Estimates for ideal, clean interfaces

With estimated r²SCAN+rVV10, we obtain for titanium disilicide (010) [Cmcm] deposited on cubic SrTl(110) a work of interfacial separation of 1.75 J/m².
With estimated r²SCAN+rVV10, we obtain for tetragonal barium titanate (110) deposited on cubic silicon(110) a work of interfacial separation of 1.95 J/m².
Calculations on cubic HfW2(100) deposited on body-centered cubic lithium(100) with estimated r²SCAN+rVV10 yield a work of interfacial separation of 2.39 J/m².
With estimated r²SCAN+rVV10, we obtain for gold(001) on a magnesium tungstate (−111) (wolframite structure) substrate (remark: this method failed a lab check: a work of adhesion's change between two substrates) a work of separation (WoS) of 0.56 J/m².
Calculations on orthorhombic lanthanum gallate (100) deposited on cubic sodium chloride (110) with estimated r²SCAN+rVV10 yield a work of interfacial separation of 1 J/m².
With estimated r²SCAN+rVV10, we obtain for full-Heusler Co2FeAl(111) deposited on orthorhombic palladium monogermanide (111) a work of interfacial separation of 3.56 J/m².
With estimated r²SCAN+rVV10, we obtain for molybdenum(110) on a vanadium monoboride (111) (CrB structure) substrate (remark: this method has passed no lab check, and failed one on pairs that react) a work of separation (WoS) of 5.2 J/m².
With estimated r²SCAN+rVV10, we obtain for cubic cobalt disilicide (111) deposited on cubic rubidium telluride (111) (remark: this method failed a lab check: work of separation) a work of interfacial separation of 0.51 J/m².
Calculations on tetragonal cobalt distannide (110) deposited on trigonal SrGeTeO6(11-20) with estimated r²SCAN+rVV10 (remark: this method failed a lab check: work of separation) yield a work of interfacial separation of 1.67 J/m².
Calculations on nickel(111) on a TaN-terminated tantalum nitride (0001) (ε-TaN structure) substrate with estimated r²SCAN+rVV10 (remark: this method has passed no lab check, and failed one on pairs that react) yield a work of separation (WoS) of 2.8 J/m².
With estimated r²SCAN+rVV10, we obtain for face-centered cubic gold(110) deposited on cubic praseodymium hexaboride (111) a work of interfacial separation of 1.78 J/m².
With estimated r²SCAN+rVV10, we obtain for P-6m2 NbN(10-10) on R-3m KErS2(0001) (remark: this method failed a lab check: work of separation) a work of interfacial separation of 0.41 J/m².
Calculations on cubic germanium telluride (100) deposited on cubic osmium monosilicide (100) with estimated r²SCAN+rVV10 yield a work of interfacial separation of 2.18 J/m².
Calculations on Fm-3m Ac(111) on Fm-3m Mg2Ge(111) with estimated r²SCAN+rVV10 (remark: this method failed a lab check: work of separation) yield a work of interfacial separation of 1.19 J/m².
With estimated r²SCAN+rVV10, we obtain for CsCl-type YAg(110) deposited on Chevrel-phase Mo3Te4(10-11) a work of interfacial separation of 1.84 J/m².
Calculations on rhombohedral arsenic(0001) deposited on monoclinic Co2Al9(101) with estimated r²SCAN+rVV10 yield a work of interfacial separation of 1.44 J/m².
With estimated r²SCAN+rVV10, we obtain for tetragonal manganese aluminum (001) deposited on β-BeO2H2(001) (remark: this method failed a lab check: work of separation) a work of interfacial separation of 0.85 J/m².
With estimated r²SCAN+rVV10, we obtain for Pmc21 AlGaN2(010) [wurtzite (10-10)] on R-3m SrNiF6(11-20) a work of interfacial separation of 1.1 J/m².
With estimated r²SCAN+rVV10, we obtain for monoclinic magnesium metavanadate (10-1) deposited on cubic strontium oxide (100) a work of interfacial separation of 0.77 J/m².
With estimated r²SCAN+rVV10, we obtain for Pm-3m LiTl(100) on Fd-3m ZnAl2S4(110) (remark: this method failed a lab check: work of separation) a work of interfacial separation of 0.99 J/m².
With estimated r²SCAN+rVV10, we obtain for α-Ga(001) deposited on monoclinic lanthanum oxyorthosilicate (100) (remark: this method failed a lab check: work of separation) a work of interfacial separation of 0.82 J/m².
With estimated r²SCAN+rVV10, we obtain for cubic Ir3Ge7(110) deposited on Mn5Si3-type Y5Si3(10-10) a work of interfacial separation of 3.03 J/m².
Calculations on hexagonal YCu5(10-10) deposited on orthorhombic Ir2Si(100) with estimated r²SCAN+rVV10 yield a work of interfacial separation of 4.41 J/m².
With estimated r²SCAN+rVV10, we obtain for Fm-3m Li3Sb(110) on P63/mmc BaNiO3(11-20) a work of interfacial separation of 1.62 J/m².